Estimates for ideal, clean interfaces

cubic NaBr(100) grown on cubic SrO(100) by ML-r2SCAN+rVV10 -> work of separation 0.4 J/m²
hexagonal NbSe2(0001) grown on cubic SrF2(111) by ML-r2SCAN+rVV10 (remark: this method failed a lab check: work of separation) -> work of separation 0.3 J/m²
tetragonal TaNi2(001) grown on cubic CaO(100) by ML-r2SCAN+rVV10 (remark: this method failed a lab check: work of separation) -> work of separation 1 J/m²
monoclinic LiTa3O8(110) grown on rhombohedral RbErS2(10-14) by ML-r2SCAN+rVV10 -> work of separation 0.5 J/m²
cubic PdGa(111) grown on monoclinic Ni3Sn4(001) by ML-r2SCAN+rVV10 -> work of separation 2.6 J/m²
orthorhombic Co2Si(100) grown on hexagonal LiPd(0001) by ML-r2SCAN+rVV10 -> work of separation 3.1 J/m²
P63/mmc Hf(0001) on R-3m RbSmO2(10-14) by ML-r2SCAN+rVV10 (remark: this method failed a lab check: work of separation) -> work of separation 1.6 J/m²
cubic NaI(100) grown on cubic Li2AgSb(100) by ML-r2SCAN+rVV10 -> work of separation 0.6 J/m²
rhombohedral Ti5Al2C3(0001) grown on trigonal Ge2As2Te5(0001) by ML-r2SCAN+rVV10 (remark: this method failed a lab check: work of separation) -> work of separation 2.5 J/m²
tetragonal HfH2(112) grown on cubic OsSi(100) by ML-r2SCAN+rVV10 (remark: this method failed a lab check: work of separation) -> work of separation 3.7 J/m²
cubic InSb(100) grown on tetragonal MgF2(100) by ML-r2SCAN+rVV10 -> work of separation 0.3 J/m²
monoclinic CuAl(001) grown on trigonal Sb2Te(0001) by ML-r2SCAN+rVV10 -> work of separation 1.1 J/m²
cubic Nb(111) grown on trigonal SrMg2N2(0001) by ML-r2SCAN+rVV10 (remark: this method failed a lab check: work of separation) -> work of separation 2.2 J/m²
cubic AgCl(100) grown on cubic SnF3(100) by ML-r2SCAN+rVV10 -> work of separation 0.3 J/m²
tetragonal Hf2Ge(101) grown on tetragonal TiAl3(112) by ML-r2SCAN+rVV10 -> work of separation 2.9 J/m²
cubic NaCl(110) grown on tetragonal WO3(001) by ML-r2SCAN+rVV10 -> work of separation 0.3 J/m²
Fdd2 Ba3P4(010) on Fm-3m ZrO2(111) by ML-r2SCAN+rVV10 -> work of separation 0.7 J/m²
P-3m1 PtSe2(0001) on R-3m As(0001) by ML-r2SCAN+rVV10 -> work of separation 0.5 J/m²
tetragonal Ca4Sb2O(001) grown on cubic RuTe2(100) by ML-r2SCAN+rVV10 -> work of separation 0.6 J/m²
I4/mcm Cr5B3(001) on Pm-3m PdCu3(100) by ML-r2SCAN+rVV10 -> work of separation 4.8 J/m²
Pmmn RuB2(110) on R3c BiFeO3(11-20) by ML-r2SCAN+rVV10 (remark: this method failed a lab check: work of separation) -> work of separation 2.4 J/m²
La(001)/BeAl2O4(100) stack by ML-r2SCAN+rVV10 (remark: this method failed a lab check: a work of adhesion's change between two substrates) -> work of separation 2.1 J/m²
F-43m BN(110) on Fm-3m TbN(100) by ML-r2SCAN+rVV10 -> work of separation 1.1 J/m²
tetragonal NbP(101) grown on tetragonal Nb3Si2(111) by ML-r2SCAN+rVV10 -> work of separation 4 J/m²